* YCo12C6 (R-3m, rhombohedral): ML-r2SCAN average linear thermal expansion coefficient at 300 K 8.3 ×10⁻⁶ K⁻¹
* AlWAuSe4S (Cc, monoclinic): ML-r2SCAN average linear thermal expansion coefficient at 300 K 11.6 ×10⁻⁶ K⁻¹
* ordered Ge0.5Si0.5S2 (I-4, tetragonal): ML-r2SCAN, quasi-harmonic to first order r2SCAN-calculated average linear thermal expansivity at T = 300 K 9.9 ×10⁻⁶ K⁻¹
* Sr2Bi2O2Se3 (C2/m, monoclinic): ML-r2SCAN+rVV10, quasi-harmonic to first order r2SCAN-calculated average linear thermal expansivity at T = 300 K 14.7 ×10⁻⁶ K⁻¹
* Lu3Al5O12 (Ia-3d): ML-r2SCAN average linear thermal expansion coefficient at 300 K 6.8 ×10⁻⁶ K⁻¹
* Hf4RhHg (P4/mmm, tetragonal): ML-r2SCAN average linear thermal expansion coefficient at 300 K 8.5 ×10⁻⁶ K⁻¹
* Ca2MnCrN4 (Pmmn): ML-r2SCAN, quasi-harmonic to first order r2SCAN-calculated average linear thermal expansivity at T = 300 K 9.0 ×10⁻⁶ K⁻¹
* Hf5GeO5 (C2/m): ML-r2SCAN, quasi-harmonic to first order r2SCAN-calculated average linear thermal expansivity at T = 300 K 6.8 ×10⁻⁶ K⁻¹
* Ti4CH3 (R-3m): ML-r2SCAN average linear thermal expansion coefficient at 300 K 7.5 ×10⁻⁶ K⁻¹
* LiMgIn37CrN40 (Pm, monoclinic): ML-r2SCAN, quasi-harmonic to first order r2SCAN-calculated average linear thermal expansivity at T = 300 K 4.2 ×10⁻⁶ K⁻¹
* Y(IO3)3 (P21/c): ML-r2SCAN, quasi-harmonic to first order r2SCAN-calculated average linear thermal expansivity at T = 300 K 13.3 ×10⁻⁶ K⁻¹
* CaRh6B4 (I4/mcm, tetragonal): ML-r2SCAN, quasi-harmonic to first order r2SCAN-calculated average linear thermal expansivity at T = 300 K 7.9 ×10⁻⁶ K⁻¹
* Zr3Si2Ge (P21/m, monoclinic): ML-r2SCAN, quasi-harmonic to first order r2SCAN-calculated average linear thermal expansivity at T = 300 K 8.1 ×10⁻⁶ K⁻¹
* HgSe (P3121, trigonal): ML-r2SCAN, quasi-harmonic to first order r2SCAN-calculated average linear thermal expansivity at T = 300 K 21.5 ×10⁻⁶ K⁻¹
* NaY6Si2AgS14 (I4mm): ML-r2SCAN average linear thermal expansion coefficient at 300 K 12.8 ×10⁻⁶ K⁻¹
* LiSiSbSe (R3m, rhombohedral): ML-r2SCAN average linear thermal expansion coefficient at 300 K 11.7 ×10⁻⁶ K⁻¹